Surrogate-model predictions (not calculations):

ML-r2SCAN+rVV10 run on CaGe(BF4)Cl3 (R-3) finished: hole mass = 2.88 m_e
ML-r2SCAN+U+rVV10 run on monoclinic NbCo2O9 (P21, no. 4) finished: hole mass = 9.8 m_e
ML-r²SCAN run on trigonal Ca2RaF6 (P-31m, no. 162) finished: hole mass = 5.7 m_e
ML-r²SCAN run on orthorhombic SnZnCaN2 (Pnma, no. 62) finished: hole mass = 0.76 m_e
ML-r2SCAN+rVV10 run on rhombohedral SnCrS3 (R-3, no. 148) finished: hole mass = 1.20 m_e
ML-r²SCAN run on monoclinic ordered Cd0.75Mg0.25Te (C2/m, no. 12) finished: hole mass = 0.62 m_e
ML-r²SCAN run on orthorhombic WCdZn2N4 (Pmn21, no. 31) finished: hole mass = 1.31 m_e
ML-r2SCAN+U run on tetragonal YAlTeO6 (P42nm, no. 102) finished: hole mass = 2.03 m_e
ML-r²SCAN run on CaPtO3 (P6322) finished: hole mass = 3.17 m_e
ML-r²SCAN run on Ca2AgBiS4 (Fmm2) finished: hole mass = 0.35 m_e
ML-r²SCAN run on orthorhombic SnBaSb2S6 (Amm2, no. 38) finished: hole mass = 0.97 m_e
ML-r2SCAN+rVV10 run on CaAgSbTe3 (P21/m) finished: hole mass = 0.75 m_e